Estimated by a model fitted to DFT

monoclinic HfO<sub>2</sub>, P-Ca pair (P<sub>O</sub>–Ca<sub>Hf</sub>)
functional: ML-estimated HSE06 hybrid DFT
remark: shallow levels aren't counted
transition level above valence band (+5/+3): 1.27 eV

α-Al<sub>2</sub>O<sub>3</sub> (R-3c), Sc-Cl pair (Sc<sub>Al</sub>–Cl<sub>O</sub>)
functional: estimated HSE06 hybrid DFT
remark: shallow levels aren't counted
transition level above valence band (+2/+1): 0.26 eV